Estimates, from a fitted model

Columns: ML-estimated electrical resistivity [μΩ·cm]; ML-estimated average atomic volume [Å³/atom]; ML-estimated formation enthalpy [eV/atom]
Co4Mo (#87) = 51, 11.73, -0.01
Ca2Mg3Cu9Bi7 = 36.8, 21.1, -0.23
Pd2PbN = 54, 15.90, 0.01
GdPt2B2N (#139) = 114, 12.78, -0.85
Mg2Ir3 = 20.8, 15.30, -0.30
Ca0.33Sr0.67Co1.92As2 = 71, 17.88, -0.63
HoPtIn3.48Pd0.52 = 38.5, 21.2, -0.69
YB2Pt2N = 97, 12.61, -0.85
Ce0.91Fe3.85Os0.15Sb11.97 = 162, 22.3, -0.23
Ce2Ga10Ni = 38.4, 18.75, -0.48
Ce1.8Ti1.2InO0.87 = 128, 21.7, -1.37
ZnPd2B2C = 64, 11.02, -0.18
Cs0.15Ca0.85Fe4Sb12 = 194, 22.6, -0.18
BiSb = 84, 33.1, -0.03
Ag4SnTi10 = 64, 17.38, -0.14
Mo3F = 76, 14.09, -0.58